1. LiBaF₃ (barium lithium fluoride) (No. 161): ML-r²SCAN shifted to the HSE06 gap optical birefringence (λ → ∞) 0.0072
2. La3AgSnSe7 (P63): ML-r²SCAN+rVV10 and r²SCAN maximum e_31,f 0.78 C m⁻²
3. Sr₂AgSn₃ (No. 187): ML-r2SCAN resistivity scaling figure of merit ρλ for the best axis 23.0 ×10⁻¹⁶ Ω m²
4. Pa-3 SrN2O6(111) on F-43m BN(110): ML-r²SCAN+rVV10 shortest distance across the interface 1.56 angstrom